Surrogate-model predictions

With estimated r2SCAN+rVV10, we obtain for Ca (100)/MoSi2 (001) a work of separation of 2.12 J/m².
With estimated r2SCAN+rVV10, we obtain for Dy (10-10)/SrAl4O7 (100) (remark: this method failed a lab check: work of separation) a work of separation of 1.76 J/m².
Calculations on P63/mmc Hf(0001) on Pnma IrGe(001) with estimated r2SCAN+rVV10 yield a work of separation of 4.43 J/m².
With estimated r2SCAN+rVV10, we obtain for Imm2 Cu2GeTe3(010) on R-3m PtCoO2(01-12) a work of separation of 1.21 J/m².
With estimated r2SCAN+rVV10, we obtain for Nb3B2 (100)/hexagonal CdS (11-20) (remark: this method failed a lab check: work of separation) a work of separation of 2.16 J/m².
With estimated r2SCAN+rVV10, we obtain for Pb (111) on top of tetragonal zirconia-type HfO2 (001) (remark: this method failed a lab check: a work of adhesion's change between two substrates) a work of separation of 0.45 J/m².
Calculations on Fe (100)/PtCoO2 (01-12) with estimated r2SCAN+rVV10 yield a work of separation of 3.23 J/m².
Calculations on Pt (111)/MgAg (111) with estimated r2SCAN+rVV10 yield a work of separation of 3.18 J/m².
Calculations on Cu3TaS4 (110)/NaMgF3 (001) with estimated r2SCAN+rVV10 yield a work of separation of 0.64 J/m².
With estimated r2SCAN+rVV10, we obtain for Ir2Si (010)/NaI (100) (remark: this method failed a lab check: work of separation) a work of separation of 0.59 J/m².
With estimated r2SCAN+rVV10, we obtain for Ir (111) on top of CaMoO4 (001) (remark: this method failed a lab check: a work of adhesion's change between two substrates) a work of separation of 0.85 J/m².
Calculations on SrAs (10-10)/CaCl2 (100) with estimated r2SCAN+rVV10 yield a work of separation of 0.79 J/m².